# Output of a DFT surrogate for possibly hypothetical materials

CuSrSF [#129] by ML-r2SCAN -> static k value 12.4
Pd₃Ca₃Ge [#63], calcium vacancy diffusion, path: the easiest by ML-r2SCAN on a learned potential's paths -> E_mig 0.54 eV
W3N2 [R-3m], N migration by the interstitial mechanism, path: the easiest by ML-r2SCAN on a learned potential's paths -> E_mig 2.23 eV
sodium chloride (100) on trigonal silica(101̄1), lattice match 3 by ML-r2SCAN+rVV10 (remark: this method failed a lab check) -> W_sep 1.06 J m-2
AlInCdGeAs₄ [#113] by ML-r2SCANh -> static k value 13.4
Hf2V2C3 [R-3m] by ML-r2SCAN -> bulk modulus B 225 GPa
Na3Sn5B3S12 [I-42d] by ML-r2SCAN+rVV10 -> directionally averaged lattice thermal conductivity κ_l at 300 K for a monoisotopic composition (Peierls–Boltzmann equation, r2SCAN) 0.47 W/(m K)
palladium(110)/single-layer antimonene contact by ML-r2SCAN+rVV10 -> work per unit area to rigidly separate the interface 3.13 J m-2
Na₄SbP₃ [#38], (Sb_Na + Na_Sb) defect complex, charge: 0 by ML-r2SCAN+rVV10 -> defect formation energy E_form of a closely spaced antisite pair 2.01 eV
amorphous Mo60Si20Ti20 oxide by ML-r2SCAN with HSE06's shift (remark: a learned potential made the glass; this method failed a lab check) -> estimated optical gap E_opt from Tauc extrapolation 4.04 eV
platinum silicide (100) contact on gallium antimonide (110) by ML-r2SCAN+rVV10 with HSE06 band edges (remark: this method failed a lab check) -> E_c − E_F at the interface 0.55 eV
Rh₂Cd₃I₁₂ [#177], (202̄1) surface plane by ML-r2SCAN -> ionization potential 5.94 eV